Estimates for ideal, clean interfaces

{"compound": "Cr(100) grown on Ti3SiC2(0001)", "method": "surrogate r2SCAN+rVV10", "separation work [J/m2]": 4.67}
{"compound": "PrCd(110) grown on Ga2Se3(010)", "method": "surrogate r2SCAN+rVV10", "remark": "this method failed a lab check: work of separation", "separation work [J/m2]": 1.84}
{"compound": "Al(100) grown on Y5Si3(10-10)", "method": "surrogate r2SCAN+rVV10", "separation work [J/m2]": 2.28}
{"compound": "ZnF2(101) grown on BaF2(110)", "method": "surrogate r2SCAN+rVV10", "separation work [J/m2]": 0.56}
{"compound": "I41/amd YSi2(101) on P63/mmc Re(0001)", "method": "surrogate r2SCAN+rVV10", "separation work [J/m2]": 3.83}
{"compound": "Mn2Au(103) grown on Gd3NbO7(111)", "method": "surrogate r2SCAN+rVV10", "remark": "this method failed a lab check: work of separation", "separation work [J/m2]": 1.8}
{"compound": "Ag(111) grown on ScTaO4(110)", "method": "surrogate r2SCAN+rVV10", "remark": "this method failed a lab check: work of separation", "separation work [J/m2]": 0.61}
{"compound": "B13C2(0001) grown on Bi3Se4(0001)", "method": "surrogate r2SCAN+rVV10", "separation work [J/m2]": 1.98}